Ta5Mg2S [I4/mcm] / ML-r2SCAN / formation energy from the elements: -0.13 eV per atom
CoBTeO6 [P42nm] / ML-r2SCAN+U / formation energy from the elements: -1.53 eV per atom
Zr$_{2}$SrGeO$_{7}$ [P1] / ML-r2SCAN / formation energy from the elements: -3.17 eV per atom
Hf$_{3}$C$_{2}$O$_{2}$ [R-3m] / ML-r2SCAN / formation energy from the elements: -2.12 eV per atom
PtNi$_{4}$Zr$_{5}$ [P4/mmm] / ML-r2SCAN / formation energy from the elements: -0.47 eV per atom
AlMg$_{7}$LiSi$_{6}$S$_{3}$O$_{6}$ [Cmc2$_{1}$] / ML-PBEsol / formation energy from the elements: -1.72 eV per atom
TcSiO$_{4}$ [Cmmm] / ML-r2SCAN / formation energy from the elements: -2.23 eV per atom
Mg2IrCu [P4/mmm] / ML-r2SCAN / formation energy from the elements: -0.26 eV per atom
CaTi8Sn2Te23 [P2/c] / ML-r2SCAN+rVV10 / formation energy from the elements: -0.72 eV per atom
CuBiCaTe$_{3}$ [P2$_{1}$/m] / ML-r2SCAN+rVV10 / formation energy from the elements: -0.69 eV per atom
ZrV4Sn2GeSbN2 [Amm2] / ML-r2SCAN / formation energy from the elements: -0.68 eV per atom
Ag$_{3}$Fe$_{2}$MnZr$_{6}$ [P-6] / ML-r2SCAN / formation energy from the elements: -0.05 eV per atom